# Learned estimates of DFT results for real and hypothetical materials (not first-principles results)

crystal, space group, system, method, remark, result
rhombohedral ordered In0.875Ga0.125Se, "R3m, #160", "Sn replacing In (SnIn), under the most favorable growth conditions for the defect", ML-r²SCAN+rVV10 with HSE06 band edges, further charges may be stable, E_form (E_F at midgap) 0.4 eV
tetragonal Sc3ZrRu2, "P4/mmm, #123", -, ML-r²SCAN, -, estimated bandgap 0.0 eV